Q: What does ML-r2SCAN give for BaCaNb<sub>5</sub>Ni<sub>4</sub>Ge<sub>5</sub> in Fm-3m, no. 225?
A: The formation energy is -0.44 eV per atom.

Task: estimate the ML-r2SCAN result for ZnNb<sub>6</sub>Ge<sub>6</sub> in P6/mmm, no. 191.
Answer: formation energy -0.37 eV per atom

Q: What does ML-r2SCAN give for Ca3Ag2Mg7 in Cmmm?
A: The formation energy is -0.11 eV per atom.

Q: What does ML-r²SCAN+rVV10 give for Ta5MoTe4 in Pm?
A: The formation energy is -0.26 eV per atom.

Task: estimate the ML-r2SCAN result for TiZn<sub>10</sub> in Pm, no. 6.
Answer: formation energy -0.07 eV per atom

Q: What does ML-r2SCAN give for BiMg<sub>16</sub>As<sub>7</sub>N<sub>24</sub> in Pm, no. 6?
A: The formation energy is -0.59 eV per atom.

Q: What does ML-r2SCAN give for Ti4Cu2O in Fd-3m?
A: The formation energy is -0.95 eV per atom.

Task: estimate the ML-r²SCAN+rVV10 result for Pd<sub>3</sub>GaAs<sub>3</sub> in Pca2<sub>1</sub>, no. 29.
Answer: formation energy -0.38 eV per atom

Task: estimate the ML-r2SCAN result for Na<sub>2</sub>Ca(TeO<sub>4</sub>)<sub>2</sub> in C2/c, no. 15.
Answer: formation energy -1.69 eV per atom

Task: estimate the ML-r²SCAN+rVV10 result for SrTl<sub>2</sub>Po<sub>2</sub> in R-3m, no. 166.
Answer: formation energy -0.83 eV per atom

Task: estimate the ML-r2SCAN result for Ti6IrPt in Pm-3.
Answer: formation energy -0.65 eV per atom

Q: What does ML-r2SCAN give for Ta<sub>4</sub>MnV<sub>4</sub>Cr in R-3m, no. 166?
A: The formation energy is -0.08 eV per atom.